Estimates, from a fitted model

Columns: ML-estimated shear modulus [GPa]; ML-estimated thermal conductivity [W/mK]; ML-estimated enthalpy of formation [eV atom⁻¹]
ZrTa2Nb2Ga4O18: 83 2.31 -2.80
Mn$_{2.43}$Fe$_{0.47}$Ca$_{0.12}$Al$_{1.98}$Ge$_{0.18}$Si$_{2.82}$O$_{12}$: 96 3.98 -2.90
La$_3$Ce$_2$Mg$_{24}$Al$_7$: 27.6 11.6 -0.19
Mn0.2Cr1.8Sn20.2: 20.9 11.8 -0.05
P5Cu6: 48.5 16.1 -0.14
KNbSiS$_5$: 16.0 1.21 -1.11
InP2 [P41212]: 32.6 4.33 -0.23
Tb$_{0.25}$Ti$_{0.75}$ [P6$_3$/mmc]: 35.3 8.9 -0.02
Zr$_3$IrC$_4$: 140 15.3 -0.76
BaCuSb: 31.4 2.58 -0.75
BeZnSbAsS6: 16.6 1.14 -0.52
Al$_{0.8}$Zn$_{0.176}$Co$_{6.32}$W$_{0.704}$: 87 17.1 -0.09
Zn$_{0.6956}$Mn$_{0.0444}$Fe$_{0.18}$Mg$_{0.08}$Al$_{1.99}$O$_4$: 102 7.5 -3.06
Cs3Eu2Cl7: 9.1 0.88 -2.53
CsBiBr$_4$: 5.6 0.256 -1.22
Cd$_3$Ge$_2$Te$_3$Se$_2$: 15.0 0.67 -0.37
Ta$_4$Fe$_2$C: 115 4.42 -0.34
Sm6Hf6MgCO24: 79 1.74 -3.64
NaVSeO5: 23.1 1.93 -1.82
Zr$_3$Pt$_2$O$_8$: 73 5.9 -2.67
Ga0.68Sb0.32: 24.9 26.6 -0.08
Ti$_2$TeC: 84 20.7 -0.95
Ba$_2$AlAg$_3$O$_7$: 38.0 1.62 -1.74
BaVIr: 25.4 3.19 -0.28
Gd$_{0.6}$Pr$_{0.4}$Ag [Pm$\bar{3}$m]: 21.9 16.0 -0.28
TiAl$_2$Sn: 65 27.4 -0.35
Na0.968Ca0.032Al0.89Mg0.11Si2O6: 81 5.2 -3.16
Mn$_{0.08}$Fe$_{0.92}$Pd$_3$ [Pm$\bar{3}$m]: 64 41.0 -0.16
IrB2: 116 38.6 -0.17
Fe$_{0.33}$Ni$_{0.67}$: 80 131 -0.08
TiMn$_{12}$: 81 7.0 -0.10
BaGd$_2$Al$_2$O$_7$: 94 2.70 -3.62